Estimates, from a fitted model

Columns: ML-estimated enthalpy of formation from the elements [eV/atom]; ML-estimated thermal conductivity [W/(m K)]; ML-estimated rigidity modulus [GPa]
As4F15Rb3 -2.45 0.9 7.8
Lu5Rh2 -0.67 2.8 20.3
Cl2HNa -1.42 2.1 7.6
FOSm -4.18 4.9 65
Al0.2Sc1.8O3 -3.88 7.8 85
NaPrCl4 -2.52 1.0 11.9
GeNa8Te6 -0.88 0.8 8.7
GdMn4V8 -0.13 14 69
KAl2 -0.05 22 19.0
Cl6F6 -0.50 1.8 4.94
Ba3AsBr3 -2.15 1.2 15.4
Lu2MgRh2O7 -2.54 3.3 75
CoLi4O3 -1.90 6.1 46.9
MgSe0.75Te0.25 -1.37 4.8 15.6
Ti2In2O7 -2.65 2.5 85
Ge2Sb 0.00 14 32.4
AlFO -3.73 25 108
CoGdTi2 -0.19 11 32.4
P3Rb4 -0.54 0.8 8.8
Cl6Na2Ti -1.93 1.0 7.8
Mg2Ru -0.10 21 39.7
Al2Ca2MgO6 -3.36 3.5 73
ordered Li0.5Rb1.5RuO3 -1.55 1.7 19.3
Ba3Fe4O9 -2.32 3.7 37.3
Ba6H26Ni7 -0.38 11 23.9
AuNO4 -0.16 3.1 9.9
Ce2Mo3O12 -2.65 2.1 28.6
BiCu3 0.06 40 31.2
FeMo 0.02 17 97
AlAs2Li3 -0.78 5.7 37.3
ordered Cs1.5K0.5MoO4 -2.24 1.2 11.5
GdO2Pd2 -1.95 12 45.9